At the ML-r2SCAN+rVV10 level, the neutral tellurium vacancy (V(Te)) in K₂HgTe [Fm3̄m, cubic] (Te-rich chemical potentials) shows a defect formation enthalpy ΔH_f of 3.62 eV.

According to ML-r²SCAN, the neutral nitrogen vacancy (V(N)) in Hf₁₂ZrN₇ [R3̄, rhombohedral] (N-rich chemical potentials) has a defect formation enthalpy ΔH_f of 3.61 eV.

At the ML-r²SCAN level, the neutral oxygen vacancy (V(O)) in In₂Si₃O₃N₄ [P4̄2₁m, tetragonal] (O-rich chemical potentials) shows a defect formation enthalpy ΔH_f of 4.87 eV.

At the ML-r²SCAN level, the neutral sulfur vacancy (Vac(S)) in vanadium sesquisulfide [P6₃22, hexagonal] (S-rich chemical potentials) shows a defect formation enthalpy ΔH_f of 3.13 eV.

According to ML-r2SCAN+rVV10, the neutral scandium vacancy (V(Sc)) in ScS₃ [Cmcm, orthorhombic] (Sc-rich chemical potentials) has a defect formation enthalpy ΔH_f of 7.69 eV.

According to ML-r2SCAN+rVV10, the neutral indium vacancy (V(In)) in ordered Ca₃InSiSb₀.₅As₄.₅ [Cmcm, orthorhombic] (In-rich chemical potentials) has a defect formation enthalpy ΔH_f of 1.89 eV.

At the ML-r²SCAN level, the neutral oxygen vacancy (V(O)) in Zn₂Sn₂O₇ [Fd3̄m, cubic] (O-rich chemical potentials) shows a defect formation enthalpy ΔH_f of -0.35 eV.

At the ML-r²SCAN level, the neutral silver vacancy (V(Ag)) in CuAg₂Au₈ [C2/m, monoclinic] (Ag-rich chemical potentials) shows a defect formation enthalpy ΔH_f of 0.67 eV.

According to ML-r²SCAN, the neutral copper vacancy (V(Cu)) in Cd₃Ga₃CuTe₈ [P2₁3, cubic] (Cu-rich chemical potentials) has a defect formation enthalpy ΔH_f of 0.32 eV.

At the ML-r²SCAN level, the neutral nitrogen vacancy (V(N)) in Sc₃FeN [R3̄c, rhombohedral] (N-rich chemical potentials) shows a defect formation enthalpy ΔH_f of 4.35 eV.

According to ML-r2SCAN+rVV10, the neutral sulfur vacancy (V(S)) in MgZrS₃ [R3̄, rhombohedral] (S-rich chemical potentials) has a defect formation enthalpy ΔH_f of 4.20 eV.

According to ML-r²SCAN, the neutral silver vacancy (V(Ag)) in BaAg₂Te₂ [P3̄m1, trigonal] (Ag-rich chemical potentials) has a defect formation enthalpy ΔH_f of 0.48 eV.

According to ML-r²SCAN, the neutral iron vacancy (V(Fe)) in CaFe₄Au₈ [I4/mmm, tetragonal] (Fe-rich chemical potentials) has a defect formation enthalpy ΔH_f of 0.63 eV.

At the ML-r2SCAN+U level, a neutral O vacancy in Ni5MnO6 [C2/m] (O-rich) shows a defect formation enthalpy ΔH_f of 4.45 eV.

At the ML-r²SCAN level, a neutral O vacancy in Ti19W4O48 [P2] (O-rich) shows a defect formation enthalpy ΔH_f of 4.81 eV.

According to ML-r²SCAN, the neutral calcium vacancy (V(Ca)) in ZnCa₃ [Pm3̄m, cubic] (Ca-rich chemical potentials) has a defect formation enthalpy ΔH_f of 1.04 eV.

At the ML-r²SCAN level, the neutral nitrogen vacancy (V(N)) in Mn₄BGe₃N₈ [P1, triclinic] (N-rich chemical potentials) shows a defect formation enthalpy ΔH_f of 1.19 eV.

At the ML-r²SCAN level, the neutral niobium vacancy (V(Nb)) in lithium triniobate [C2, monoclinic] (Nb-rich chemical potentials) shows a defect formation enthalpy ΔH_f of 13.39 eV.

According to ML-r2SCAN+rVV10, the neutral tellurium vacancy (V(Te)) in Dy₉Zr₁₀Te₆S₁₁ [P3̄m1, trigonal] (Te-rich chemical potentials) has a defect formation enthalpy ΔH_f of 3.43 eV.

At the ML-r2SCAN+rVV10 level, the neutral selenium vacancy (V(Se)) in Zn₆Te₃Se₂S [Cmce, orthorhombic] (Se-rich chemical potentials) shows a defect formation enthalpy ΔH_f of 3.63 eV.

According to ML-r2SCAN+rVV10, the neutral sulfur vacancy (V(S)) in TlAl₂S₃ [P3̄m1, trigonal] (S-rich chemical potentials) has a defect formation enthalpy ΔH_f of 3.10 eV.

According to ML-r²SCAN, the neutral silver vacancy (V(Ag)) in AgTeO₂F [P2₁/m, monoclinic] (Ag-rich chemical potentials) has a defect formation enthalpy ΔH_f of 0.87 eV.

According to ML-r2SCAN+U, the neutral oxygen vacancy (Vac(O)) in Ca₂V₆Cr₃S₆O₃₆ [P2/c, monoclinic] (O-rich chemical potentials) has a defect formation enthalpy ΔH_f of 2.22 eV.

At the ML-r2SCAN+rVV10 level, the neutral iodine vacancy (V(I)) in Rb₄PbBiI₃ [P4/nmm, tetragonal] (I-rich chemical potentials) shows a defect formation enthalpy ΔH_f of 3.41 eV.